# Output of a DFT surrogate for possibly hypothetical materials (not calculations)

| compound | space group | case | functional | remark | result |
|---|---|---|---|---|---|
| YbCo₂In₃ | No. 65 | - | ML-r2SCAN meta-GGA | - | ΔE_f -0.2 eV atom⁻¹ |
| Ge2(O2)F2 | C2/m | (20-1) surface, from the bulk band edges | ML-r2SCAN meta-GGA | - | ionisation energy 7.6 eV |
| calcium metaborate | No. 14 | - | ML-r2SCAN meta-GGA | - | modulus of elasticity in shear 93 GPa |
| CaCuAlCo | P4/nmm | Ca migration by the interstitial mechanism, path: the easiest | ML-r²SCAN on a learned potential's paths | - | migration barrier 0.3 eV |
| TiRu on BAs(001) | - | - | ML-r²SCAN with HSE06 band edges | this method failed a lab check | barrier height Φ_Bn 1.1 eV |
| Sr₇Cu₁₆ZnO₂₄ | No. 1 | - | ML-r²SCAN+U and HSE06 | - | static relative permittivity 11 |
| CeCoAl₄ | No. 51 | - | ML-r2SCAN meta-GGA | - | Drude plasma frequency 1.5 eV |
| 2L-Sb₄Te₃S₃ | - | - | ML-r²SCAN+rVV10 | this method failed a lab check | work of separation 0.30 J/m2 |
| HoPu2PPt4 | Cmm2 | - | ML-r2SCAN meta-GGA | - | resistivity ρ at 300 K 74 μΩ cm |
| ZnInAlO₄ | No. 63 | Al/Zn site exchange, charge: 0 | ML-r2SCAN meta-GGA | - | energy cost of swapping two nearby atoms 0.8 eV |
| AgMg(110) on VSi2(11−21) (C40 structure) | - | - | ML-r²SCAN+rVV10 | this method failed a lab check | work of separation 2.0 J/m2 |
| a-SiO₂/(Sm,Zr)O_x/a-HfO₂ (Sm:Zr = 75:25 in the interlayer) | - | - | ML-r2SCAN meta-GGA | a learned potential made the glass; this method failed a lab check; the HfO2 is largely crystalline | V_th shift -0.40 V |
| KIn₅Se₈ | No. 12 | - | ML-r²SCAN+rVV10 | - | predicted E_g 1.0 eV |
| Na2PtH6 | Fm-3m | interstitial Pt | ML-r²SCAN with HSE06 band edges | further charges may be stable | acceptor ionization energy (0/−) 4.1 eV |
| MgAl2GeN4 | I-42m | - | ML-r2SCAN meta-GGA | - | static relative permittivity 8 |
| Pnma Pd3B(001) on P21/m ZrS3(001) | - | - | ML-r²SCAN+rVV10 | this method failed a lab check | work of separation 1.2 J/m2 |
| NaSrCaAu₄ | No. 2 | - | ML-r2SCAN meta-GGA | - | ħω_p (r²SCAN) 3.9 eV |
| In₀.₁₂₅Al₀.₈₇₅As₀.₀₆₂₅Sb₀.₉₃₇₅–In₀.₆₈₇₅Al₀.₃₁₂₅As₀.₉₃₇₅Sb₀.₀₆₂₅ heterointerface, strained to Ge (110) | - | - | ML-HSE06+SOC | this method failed a lab check | ΔE_c (second layer relative to the first layer) 0.0 eV |
| Sn₂GeO₄ | No. 140 | (101)-oriented surface, from the bulk band edges | ML-HSE06 hybrid DFT | - | ionisation energy 5.4 eV |
| Ge₃Si₁₃ | No. 1 | Hᵢ center, in the growth that favours it most | ML-r²SCAN with HSE06 band edges | further charges may be stable | formation energy for E_F in the middle of the band gap 2.1 eV |
| strontium in molybdenum at 750 K | - | - | ML-r2SCAN meta-GGA | - | grain-boundary segregation free energy ΔG_seg -2.2 eV |
| gallia | No. 12 | F_O center | ML-HSE06 hybrid DFT | further charges may be stable | transition level ε(+/0) measured from the VBM 4.2 eV |
| PtSiSb₂ | No. 36 | (100)-oriented surface | ML-r2SCAN meta-GGA | - | S adsorption energy (r2SCAN) -0.6 eV |
| zinc bisulfate | No. 14 | at 300 K | ML-r2SCAN meta-GGA | - | κ_L (isotopically pure) 1.4 W/mK |